{"formula": "junction between HgCdS (Hg fraction 0.3125) and Al0.625Ga0.375As0.25Sb0.75 grown on InP(001)", "xc": "ML-HSE06+SOC", "predicted band gap of Hg0.3125Cd0.6875S [eV]": 1.43}
{"formula": "junction between InAsSb (Sb fraction 0.0625) and Al0.3125Ga0.6875As0.125Sb0.875 grown on InAs(001)", "xc": "ML-HSE06+SOC", "predicted band gap of InAs0.9375Sb0.0625 [eV]": 0.203}
{"formula": "junction between InAlAs (In fraction 0.4375) and SiGe (Ge fraction 0.90625) grown on InP(001)", "xc": "ML-HSE06+SOC", "predicted band gap of In0.4375Al0.5625As [eV]": 1.54}
{"formula": "junction between AlSb and In0.25Al0.75As0.3125Sb0.6875 grown on GaSb(110)", "xc": "ML-HSE06+SOC", "predicted band gap of AlSb [eV]": 1.41}
{"formula": "In0.5625Al0.4375P/Al0.625Ga0.375As on Al0.0625Ga0.9375As(001)", "xc": "ML-HSE06+SOC", "predicted band gap of In0.5625Al0.4375P [eV]": 2.19}
{"formula": "junction between Zn0.875Cd0.125Se0.6875Te0.3125 and InP grown on InP(110)", "xc": "ML-HSE06+SOC", "predicted band gap of Zn0.875Cd0.125Se0.6875Te0.3125 [eV]": 1.68}
{"formula": "In0.5Ga0.5P/In0.5Al0.5As on In0.125Ga0.875As(110)", "xc": "ML-HSE06+SOC", "predicted band gap of In0.5Ga0.5P [eV]": 1.82}
{"formula": "junction between MgS and Al0.125Ga0.875As0.875Sb0.125 grown on Ge(110)", "xc": "ML-HSE06+SOC", "predicted band gap of MgS [eV]": 4.61}
{"formula": "In0.6875Ga0.3125As0.625P0.375/AlAs on In0.275Al0.725As(001)", "xc": "ML-HSE06+SOC", "predicted band gap of In0.6875Ga0.3125As0.625P0.375 [eV]": 0.89}
{"formula": "junction between InGaP (In fraction 0.8125) and AlGaAs (Al fraction 0.125) grown on InP(001)", "xc": "ML-HSE06+SOC", "predicted band gap of In0.8125Ga0.1875P [eV]": 1.37}
{"formula": "junction between InGaAs (In fraction 0.5) and In0.375Al0.625As0.25Sb0.75 grown on GaSb(001)", "xc": "ML-HSE06+SOC", "predicted band gap of In0.5Ga0.5As [eV]": 0.264}
{"formula": "junction between In0.25Ga0.75As0.875Sb0.125 and InGaSb (In fraction 0.3125) grown on In0.25Ga0.75As(001)", "xc": "ML-HSE06+SOC", "predicted band gap of In0.25Ga0.75As0.875Sb0.125 [eV]": 0.69}
{"formula": "Al0.25Ga0.75As0.875P0.125/Si0.125Ge0.875 on Ge(001)", "xc": "ML-HSE06+SOC", "predicted band gap of Al0.25Ga0.75As0.875P0.125 [eV]": 1.58}
{"formula": "junction between In0.8125Al0.1875P0.8125Sb0.1875 and Zn0.5625Cd0.1875Mg0.25Se grown on Zn0.75Cd0.25Se(001)", "xc": "ML-HSE06+SOC", "predicted band gap of In0.8125Al0.1875P0.8125Sb0.1875 [eV]": 1.24}
{"formula": "junction between Al0.125Ga0.875As0.5625Sb0.4375 and In0.4375Al0.125Ga0.4375As grown on InP(110)", "xc": "ML-HSE06+SOC", "predicted band gap of Al0.125Ga0.875As0.5625Sb0.4375 [eV]": 0.82}
{"formula": "CdS0.3125Se0.6875/ZnS0.25Se0.25Te0.5 on GaSb(110)", "xc": "ML-HSE06+SOC", "predicted band gap of CdS0.3125Se0.6875 [eV]": 1.51}